Neural-network predictions for possibly hypothetical materials (not first-principles results)

With an ML model of a dielectric-dependent hybrid + SOC, we obtain for KNbO3/SrZr0.5Hf0.5O3 on LSAT(001) (remark: this method failed a lab check) a CBO (SrZr0.5Hf0.5O3 relative to KNbO3) of 2.87 eV.
With ML-r²SCAN+rVV10, we obtain for Hf0.55La0.24Ba0.11Al0.1O1.72 glass (remark: a learned potential made the glass) an elastic modulus of 103 GPa.
With ML-r²SCAN+U, we obtain for Hf4TiNiO7 in P-62m a G-modulus of 100 GPa.
With ML-r²SCAN+rVV10, we obtain for B-ended aluminium diboride-structured ScB2 (11−21) with a Be (0001) overlayer (remark: this method failed a lab check) an interface separation energy of 3.46 J m⁻².
Calculations on Ga0.59Sr0.08Te0.13Se0.2 glass with ML-r²SCAN with HSE06's shift (remark: a learned potential made the glass; this method failed a lab check) yield a predicted Tauc band gap of 0.97 eV.
Calculations on InSb/Hg0.5Cd0.5Te on In0.5Al0.5Sb(110) with ML-HSE06 + SOC (remark: this method failed a lab check) yield a VBO (InSb relative to Hg0.5Cd0.5Te) of 0.45 eV.
With ML-r²SCAN+rVV10, we obtain for TbPSO3 in I4_1/amd a bulk modulus B of 118 GPa.
With ML-r²SCAN+rVV10, we obtain for Ba6CaZr(BO3)6 in R-3 a G-modulus of 38.7 GPa.